Rough figures, taken from calculations and perturbed at random

Q: What does approximate HSE06 give for Al on Si's site next to B on C's site in 3C-SiC [F-43m]?
A: The (−1/−2) thermodynamic transition level above the valence band edge is 1.73 eV.

Task: estimate the approximate HSE06 result for Ca on Ga's site next to In on Ga's site in wurtzite GaN [P63mc].
Answer: (0/−1) thermodynamic transition level above the valence band edge 0.83 eV

Q: What does approximate HSE06 give for a nearest-neighbor N_O–H_i pair in hafnium dioxide [#29] (remark: the host may rearrange around N_O–H_i(+6); N_O–H_i(+6) may not be converged)?
A: The (+6/+4) thermodynamic transition level above the valence band edge is 0.66 eV.

Q: What does approximate HSE06 give for a nearest-neighbor C_O–F_O pair in sapphire (aluminium oxide) (remark: C_O–F_O(+7) has rearranged away from the named sites; C_O–F_O(+7) may not be converged; C_O–F_O(+5) may not be converged; the host may rearrange around C_O–F_O(+5))?
A: The (+7/+5) thermodynamic transition level above the valence band edge is 0.22 eV.